Every entry in this file is a machine-learned estimate of what the listed functional would return, not a calculated or measured result. Some random noise has been added.

What does estimated HSE06 give for the binding energy (neutral pair relative to its separate neutral parts, positive if bound) of one C atom in an interstitial position and a single Li interstitial in adjacent positions in the SiGe (F-43m) lattice? about 1.25 eV.
Note that the estimated HSE06 pair binding energy (energy of the isolated neutral defects minus that of the neutral pair) for the O monovacancy and In on the Zr sublattice side by side in ZrO2 (P21/c) is 3.7 eV.
With the estimated HSE06 functional, the pair binding energy for the nearest-neighbour configuration of Cd occupying one Hf site and a vacant Hf site in hafnon, HfSiO4 (remark: all defects neutral) works out to about -0.2 eV.
In estimated HSE06, the binding energy (energy released when two neutral defects form a neutral pair) associated with one P atom in place of a host Si atom in the first coordination shell of an extra Nb atom between lattice sites in SiGe, ordered as zinc blende (the real alloy is random) is about 0.70 eV.
Method: estimated HSE06; property: overall cluster binding energy (all species neutral, positive when more stable than the fully separated parts); structure: the Sn2SbV complex in germanium; value: about 2.7 eV.
Turning to θ-Al2O3 with a single C atom replacing O sitting right next to the Li interstitial, the estimated HSE06 neutral-state binding energy amounts to 2.5 eV.
In the case of an interface holding 9.8 H atoms per square nanometre between Cu(111) and B-ended Mo2B(001) (CuAl2 structure) (remark: this method has passed no lab check, and failed one on pairs that react), the relaxed work of separation from estimated r2SCAN+rVV10 is 2.3 J/m2.
Method: estimated r2SCAN+rVV10; property: work of separation; structure: Ir(111) on ZnTiO3(0001) (ilmenite structure) with H impurities at 7.9e14 cm⁻² trapped beneath the film (remark: this method failed a lab check: a work of adhesion's change between two substrates); value: about 0.9 J/m².
Using estimated r2SCAN, we find that the interfacial segregation energy (energy at the preferred interface site, taking the semiconductor interior as zero) for an extra Li atom between lattice sites at the junction of Ir and Si(110) (remark: an idealized interface) is about -0.39 eV.
The table lists the estimated r2SCAN interfacial dopant segregation energy for a single Ag interstitial located at the Si(001)/amorphous Sc0.6La0.4O1.5 boundary (remark: an idealized interface; a learned potential made the glass) as -1.2 eV.
For the segregation energy (final minus initial energy as the dopant leaves the semiconductor interior for the best interface site) of a single Te atom replacing Si where ZrIr3 meets Si(111) (remark: an idealized interface), estimated r2SCAN yields -1.9 eV.
Method: estimated HSE06; property: binding energy (energy released when two neutral defects form a neutral pair); structure: one La atom in place of a host Si atom as a nearest neighbour of the F-on-Si substitution in Si (Fd-3m); value: 4.0 eV.
We consider the Ni_i defect sitting between the amorphous SrO film and the SiGe(001) surface (remark: an idealized interface; a learned potential made the glass), for which the estimated r2SCAN interface segregation energy (lowest-energy interface site minus semiconductor bulk site) is -0.3 eV.
Note that the estimated r2SCAN work of adhesion (energy per area to part the interface into relaxed surfaces, leaving the impurity where the energy is lower) for Rh(001) in contact with delafossite-type PdCoO2(01-12) across an interface containing 2.3 Mg atoms per square nanometre (remark: not checked against measurements) is 1.9 J/m2.
